Machine-learning estimates, not calculations

Task: estimate the surrogate HSE06 result for the P_Si-Li_i complex in 4H-SiC.
Answer: binding energy associated with P_Si(+1) + Li_i(-1) → P_Si–Li_i(0) 0.97 eV

Q: What does ML-estimated HSE06 give for the nearest-neighbour configuration of the H interstitial and the Cr interstitial in zinc-blende ZnSe?
A: The binding energy (positive if they attract) (Cr_i(+2) + H_i(+1) → Cr_i–H_i(+3)) is -0.61 eV.

Q: What does estimated HSE06 give for substitutional C on the Si site directly beside Y occupying one Si site in α-quartz SiO2?
A: The binding energy (positive if they attract) (C_Si(0) + Y_Si(-1) → C_Si–Y_Si(-1)) is 1.08 eV.

Task: estimate the ML-estimated HSE06 result for Hf substituting for Ga next to Y at a site normally held by Ga in wurtzite GaN (space group P63mc).
Answer: binding energy (positive if they attract) (Hf_Ga(+1) + Y_Ga(0) → Hf_Ga–Y_Ga(+1)) 0.07 eV

Task: estimate the surrogate HSE06 result for interstitial Be as a nearest neighbour of Ca at a site normally held by La in rhombohedral LaAlO3.
Answer: binding energy of the neutral pair 4.62 eV

Q: What does ML-estimated HSE06 give for a nearest-neighbor pair of Si replacing an Al atom and Ba on the Al site in α-Al2O3 (space group R-3c)?
A: The neutral-state association energy is 6.9 eV.

Task: estimate the ML-estimated HSE06 result for N on Te's site next to Sc on Cd's site in zinc-blende CdTe (space group F-43m).
Answer: charge-neutral pair binding energy 2.05 eV

Task: estimate the ML-HSE06 hybrid DFT result for a defect pair of molybdenum incorporated on the gallium sublattice and vanadium at an interstitial site in zincblende gallium(III) phosphide.
Answer: binding energy (positive if they attract) (between neutral defects) 1.26 eV

Q: What does surrogate HSE06 give for substitutional P on the W site and the Si_W substitutional defect on neighbouring sites in 2H-WSe2 (space group P63/mmc)?
A: The fixed-charge binding energy (q = -3) is -0.67 eV.

Task: estimate the ML-HSE06 result for an extra Ni atom between lattice sites adjacent to a single Co interstitial in fluorite CaF2.
Answer: binding energy associated with Co_i(-1) + Ni_i(0) → Co_i–Ni_i(-1) 0.66 eV

Q: What does ML-HSE06 give for a complex of Nb substituting for Zr and a Mn atom at an interstitial site in monoclinic ZrO2?
A: The complex binding energy, Nb_Zr(+1) + Mn_i(+2) → Nb_Zr–Mn_i(+3) is -0.21 eV.

Q: What does ML-HSE06 give for a nearest-neighbor pair of Ti replacing a Si atom and a Na atom occupying a Si site in sinoite (Si2N2O)?
A: The energy gain upon Na_Si(-3) + Ti_Si(0) → Na_Si–Ti_Si(-3) is 0.49 eV.

Q: What does ML-predicted HSE06 give for a W_Mo substitution beside a Ba_Mo substitution in molybdenite (MoS2) (space group P63/mmc)?
A: The binding energy associated with Ba_Mo(0) + W_Mo(0) → Ba_Mo–W_Mo(0) is 0.15 eV.

Q: What does ML-predicted HSE06 give for Zr substituting for Ti paired with Zr occupying one Ti site at nearest-neighbour distance in tetragonal SrTiO3 (space group I4/mcm)?
A: The pair binding energy at total charge 0 is -0.15 eV.

Q: What does ML-HSE06 give for the I_As-Lu_Ga complex in CuAu-I ordered InGaAs2 (space group P-4m2) (an ordered alloy)?
A: The neutral binding energy is 0.1 eV.

Task: estimate the ML-HSE06 result for a vacancy left by a missing O atom immediately neighbouring substitutional C on the O site in bixbyite Sc2O3.
Answer: complex binding energy, C_O(+4) + v_O(+2) → C_O–v_O(+6) -1.14 eV